Surrogate-model predictions

| compound | theory | remark | work of separation [J/m²] |
|---|---|---|---|
| monoclinic BiVO₄(010)/CoO(100) | ML-r2SCAN+rVV10 | - | 0.91 |
| NiS(022̄1)/KMgH₃(110) | ML-r2SCAN+rVV10 | this method failed a lab check: work of separation | 1.2 |
| film of Pt(111) on InTaO₄(010) | ML-r2SCAN+rVV10 | this method failed a lab check: a work of adhesion's change between two substrates | 1.31 |
| BaO₂H₂(001)/SrZnF₄(112) | ML-r2SCAN+rVV10 | - | 0.99 |
| Ir(111) on ZrN(001) (rock salt structure) | ML-r2SCAN+rVV10 | this method has passed no lab check, and failed one on pairs that react | 3.76 |
| P42/mnm GeO2(110) on P63/mmc MoS2(0001) | ML-r2SCAN+rVV10 | - | 0.37 |
| film of Ga(010) on SrO-ended SrTiO₃(001) | ML-r2SCAN+rVV10 | this method failed a lab check: a work of adhesion's change between two substrates | 0.67 |
| CoAl(110) on MoSi2(101) (molybdenum disilicide structure) | ML-r2SCAN+rVV10 | this method has passed no lab check, and failed one on pairs that react | 4.18 |
| RuO₂(101)/TiNiSn(110) | ML-r2SCAN+rVV10 | this method failed a lab check: work of separation | 3.35 |
| TiGe₂(001)/In₂Ge₂O₇(010) | ML-r2SCAN+rVV10 | this method failed a lab check: work of separation | 1.97 |
| cubic La(111)/TiSb₂(110) | ML-r2SCAN+rVV10 | - | 2.35 |
| Y₅Si₃(0001)/Ta(111) | ML-r2SCAN+rVV10 | - | 3.89 |
| film of CuAu(101) on B-ended TiB₂(0001) | ML-r2SCAN+rVV10 | this method has passed no lab check, and failed one on pairs that react | 3.31 |
| Bi(0001) on Ta3N5(011) (pseudobrookite structure) | ML-r2SCAN+rVV10 | this method failed its lab check | 0.64 |
| P42/mnm RuO2(100) on Pca21 PtGeSe(010) | ML-r2SCAN+rVV10 | this method failed a lab check: work of separation | 0.56 |
| YPt₃(100)/CaZrO₃(010) | ML-r2SCAN+rVV10 | this method failed a lab check: work of separation | 2.53 |